At the ML-r2SCAN meta-GGA level, hexagonal Au2AgLa in P63/mmc shows a ΔHf of -0.6 eV atom⁻¹.

According to ML-r2SCAN meta-GGA, orthorhombic AuPd8Sn3Ti8 in Cmcm has a ΔHf of -0.6 eV atom⁻¹.

At the ML-r²SCAN+rVV10 level, cubic Li2Te(110) deposited on rock-salt PaN(100) (remark: this method failed a lab check) shows a work of interfacial separation of 0.9 J m⁻².

According to ML-HSE06 hybrid DFT, monoclinic Cu7ZnS4O4 in C2/m has an estimated bandgap energy of 0.0 eV.

According to ML-r²SCAN+rVV10 with HSE06 band edges, monolayer PtTe2 in contact with Au(111) (remark: this method failed a lab check) has an electron Schottky barrier of 0.7 eV.

According to ML-r²SCAN+rVV10 with HSE06 band edges, Y_Cd in hexagonal CdSe in P63mc (growth conditions most conducive to defect formation) (remark: further charges may be stable) has a formation energy (EF = Eg/2) of 0.3 eV.

According to ML-r²SCAN+U, LiMgSnMoCl9 in P-31c has an estimated bandgap energy of 0.7 eV.

At the ML-r²SCAN+rVV10 level, rhombohedral Al9Mg2Ca in R-3m shows a rigidity modulus of 26 GPa.

According to ML-r2SCAN meta-GGA, neutral V_Ir in rhombohedral Ir2Si3Se3 in R-3 (Ir-rich) has a formation energy E_f of 4.4 eV.

At the ML-r2SCAN meta-GGA level, amorphous SiO2/HfO2 with a mixed-oxide dipole layer (75% Pr, 25% Sr) (remark: a learned potential made the glass; this method failed a lab check; the HfO2 is largely crystalline) shows a threshold voltage shift of -0.80 V.

At the ML-r²SCAN+rVV10 with HSE06 band edges level, a cubic NaF(100)/orthorhombic GeS(100) stack shows a ΔEv (NaF relative to GeS) of -3.6 eV.

According to ML-r2SCAN meta-GGA, B2O3 in P3121 (at 300 K) has an isotopically pure κph of 10 W/(m K).

According to ML-r²SCAN+rVV10 with HSE06 band edges, a tetragonal Ag4SiO4(110)/cubic LaAlO3(110) stack has a ΔEv (Ag4SiO4 relative to LaAlO3) of 1.0 eV.

At the ML-DFT (PBEsol) level, tetragonal MoTa3N2 in P4mm shows a ΔHf of -0.9 eV atom⁻¹.

According to ML-r²SCAN with HSE06 band edges, the H-terminated diamond(111)/ZrAs interface (remark: this method failed a lab check) has an electron Schottky barrier of 4.6 eV.

According to ML-r²SCAN+rVV10, cubic Ir3Ge7(100) deposited on cubic BeS(110) (remark: this method failed a lab check) has a work of interfacial separation of 0.6 J m⁻².

According to ML-r²SCAN+rVV10 with HSE06 band edges, monolayer PdSe2 in contact with Al(100) (remark: this method failed a lab check) has an electron Schottky barrier of 1.1 eV.

According to ML-r²SCAN+rVV10 with HSE06 band edges, SiO2(001) [I-42d] covered by tetragonal Hf2Si(211) (remark: this method failed a lab check) has an electron Schottky barrier of 2.8 eV.

At the ML-DFT (PBEsol) level, orthorhombic GaHf4C2 in Cmcm shows a bulk resistivity at room temperature of 31 micro-ohm cm.

At the ML-r2SCAN meta-GGA level, orthorhombic Al5Ag5Mg2 in Pmmm shows a ΔHf of -0.1 eV atom⁻¹.

At the ML-r²SCAN+U level, Y3Mg2Bi3Te16 in Cm shows an effective mass of a hole (m*h) of 0.6 mₑ.

At the ML-r2SCAN meta-GGA level, tetragonal Sn2AgZr(111) surface in P4/mmm shows an E_vac − EF of 4.3 eV.

At the ML-r2SCAN meta-GGA level, the AlN(000-1)/TiSi interface shows an interface energy of 2.3 J m⁻².

At the ML-r2SCAN meta-GGA level, Ni13U3 in Im-3m shows a ΔHf of -0.2 eV atom⁻¹.